Surrogate-model predictions

| Crystal | Functional | Remark | Work of separation W_sep [J m⁻²] |
|---|---|---|---|
| Pbcn Mo2C(101) on Fm-3m Rh(111) | ML-r²SCAN+rVV10 | - | 4.58 |
| P-3m1 CaI2(0001) on Pnma BaCu2S2(001) | ML-r²SCAN+rVV10 | - | 0.27 |
| TmNiSb(110) on a rhombohedral LaAlO3(11-20) substrate | ML-r²SCAN+rVV10 | - | 1.45 |
| TiRu(110) on a Na3OCl(100) substrate | ML-r²SCAN+rVV10 | this method failed a lab check: work of separation | 1.96 |
| ScSe(100) on a ZnSe(110) substrate | ML-r²SCAN+rVV10 | this method failed a lab check: work of separation | 0.63 |
| Pb(111) on a PdCu3(100) substrate | ML-r²SCAN+rVV10 | - | 2.29 |
| Fm-3m Cu(110) on I41/a SrMoO4(001) | ML-r²SCAN+rVV10 | this method failed a lab check: work of separation | 0.75 |
| NiSb2(101) on a hexagonal C(0001) substrate | ML-r²SCAN+rVV10 | - | 0.32 |
| Ti2O3(01-12) on a FeP2(001) substrate | ML-r²SCAN+rVV10 | this method failed a lab check: work of separation | 2.49 |
| YH2(110) on a NdMg2(100) substrate | ML-r²SCAN+rVV10 | - | 1.59 |
| Sr2Ru3O10(100) on a CuS(0001) substrate | ML-r²SCAN+rVV10 | - | 0.98 |
| TiTe2(0001) on a CoSn(10-10) substrate | ML-r²SCAN+rVV10 | - | 1.12 |
| Nb3Sn(110) on a LiAlSi(110) substrate | ML-r²SCAN+rVV10 | this method failed a lab check: work of separation | 3.31 |
| P213 PtAl(110) on Pnma ScAlO3(100) | ML-r²SCAN+rVV10 | this method failed a lab check: work of separation | 2.05 |
| α-W(110) on a ThOSe(001) substrate | ML-r²SCAN+rVV10 | this method failed a lab check: work of separation | 1.51 |
| Mo(110)/C54-structured TiSi2(111) interface | ML-r²SCAN+rVV10 | this method has passed no lab check, and failed one on pairs that react | 3.84 |